Values estimated by a neural network for known or invented materials (not first-principles results)

Q: What does ML-r²SCAN give for SnO2–In2O3–Al2O3–Ga2O3 glass (64.9 mol% SnO2, 17.6 mol% In2O3, 9.5 mol% Al2O3, 8.1 mol% Ga2O3) (remark: a learned potential made the glass)?
A: The total dielectric constant (electronic + ionic) is 14.0.

Q: What does ML-r²SCAN give for Si0.7Al0.3O0.49N0.91 glass (remark: a learned potential made the glass)?
A: The total dielectric constant (electronic + ionic) is 8.1.

Task: estimate the ML-r²SCAN result for amorphous N77Ge23 oxide (remark: a learned potential made the glass).
Answer: total dielectric constant (electronic + ionic) 6.80

Q: What does ML-r²SCAN give for amorphous Hf74In17Sn9 oxide (remark: a learned potential made the glass)?
A: The total dielectric constant (electronic + ionic) is 18.1.

Q: What does ML-r²SCAN give for SiO2-HfO2 glass (molar ratio 77:23) (remark: a learned potential made the glass)?
A: The total dielectric constant (electronic + ionic) is 5.61.

Task: estimate the ML-r²SCAN result for Al2O3-ZrO2-HfO2 glass (molar ratio 70.9:23.9:5.1) (remark: a learned potential made the glass).
Answer: total dielectric constant (electronic + ionic) 10.9

Task: estimate the ML-r²SCAN result for In2O3–SnO2–WO3–MgO glass (25 mol% In2O3, 37.5 mol% SnO2, 21.2 mol% WO3, 16.2 mol% MgO) (remark: a learned potential made the glass).
Answer: total dielectric constant (electronic + ionic) 15.2

Task: estimate the ML-r²SCAN result for amorphous Zr81La19 oxynitride with 10% N (remark: a learned potential made the glass).
Answer: total dielectric constant (electronic + ionic) 25.3

Task: estimate the ML-r²SCAN result for TiO2–ZrO2–Ta2O5 glass (46 mol% TiO2, 39.1 mol% ZrO2, 14.9 mol% Ta2O5) (remark: a learned potential made the glass).
Answer: total dielectric constant (electronic + ionic) 24.2

Task: estimate the ML-r²SCAN result for amorphous Hf38Zr38Mg17La7 oxide (remark: a learned potential made the glass).
Answer: total dielectric constant (electronic + ionic) 20.6

Q: What does ML-r²SCAN give for Se78Sb20Ga2 glass (remark: a learned potential made the glass)?
A: The total dielectric constant (electronic + ionic) is 17.4.

Task: estimate the ML-r²SCAN result for Se74Ge13Te13 glass (remark: a learned potential made the glass).
Answer: total dielectric constant (electronic + ionic) 10.9